Surrogate-model predictions

α-Al2O3, C occupying one O site as a nearest neighbour of an extra Cu atom between lattice sites
functional: estimated HSE06
stabilization energy of the pair in C_O(+4) + Cu_i(+3) → C_O–Cu_i(+7): -2.71 eV

SiGe (F-43m), +2 state of Mn interstitial, ordered zinc-blende
functional: surrogate r2SCAN
rate-limiting migration barrier: 0.72 eV

α-quartz SiO2, Se_O-V_O pair
functional: ML-estimated HSE06
remark: shallow levels aren't counted
transition level below conduction band (0/-1): 0.4 eV

4H-SiC, complex of fluorine on the carbon site and substitutional selenium on the carbon sublattice
functional: ML-HSE06
remark: shallow levels aren't counted
+3/+2 level, VBM-referenced: 1.83 eV

zinc-blende ZnSe, complex of silicon at a zinc site and a tin atom occupying a zinc site
functional: ML-predicted HSE06
neutral complex dissociation energy: 0.44 eV

monoclinic HfO2, Lu substituting for Hf and a single N atom replacing O side by side
functional: ML-predicted HSE06
remark: shallow levels aren't counted
transition level above valence band (+4/+3): 0.73 eV

silicon, first-neighbour pair formed by the Co_i defect and a single Pt atom replacing Si
functional: surrogate HSE06
binding energy (positive if they attract) (Pt_Si(0) + Co_i(+1) → Pt_Si–Co_i(+1)): 0.63 eV

HfZrO4 (Pc), interstitial F beside Ag in place of one Hf atom, an ordered alloy
functional: ML-estimated HSE06
remark: shallow levels aren't counted
ε(+1/0) − E_V: 0.47 eV

tetragonal ZrO2, interstitial Sb atom in charge state -1
functional: ML-estimated r2SCAN
rate-limiting migration barrier: 0.9 eV

bulk hexagonal BN, W in place of one B atom beside a Be_B substitution
functional: ML-predicted HSE06
remark: shallow levels aren't counted
transition level above valence band (0/-1): 4.58 eV

wurtzite GaN, Ta on Ga's site next to interstitial Cr
functional: ML-estimated HSE06
remark: shallow levels aren't counted
(+1/0) level measured from the valence band maximum: 2.83 eV

2H-WS2, Ge_W-O_i pair
functional: estimated HSE06
binding energy (positive if they attract) (Ge_W(0) + O_i(0) → Ge_W–O_i(0)): 0.3 eV

hafnon, HfSiO4, molybdenum in place of one silicon atom next to an yttrium atom occupying a hafnium site
functional: estimated HSE06
remark: shallow levels aren't counted
+1/0 level relative to the VBM: 3.37 eV

wurtzite AlN, I interstitial [-1]
functional: ML-estimated r2SCAN
migration barrier: 1.33 eV

quartz-type GeO2, Mg on the Ge sublattice adjacent to the Hf-on-Ge substitution
functional: ML-HSE06
fixed-charge binding energy for Hf_Ge(0) + Mg_Ge(+1) → Hf_Ge–Mg_Ge(+1): 1.03 eV

bixbyite In2O3 (Ia-3), C on O's site next to Ca on In's site
functional: ML-HSE06
remark: shallow levels aren't counted
transition level above valence band (+5/+3): 2.01 eV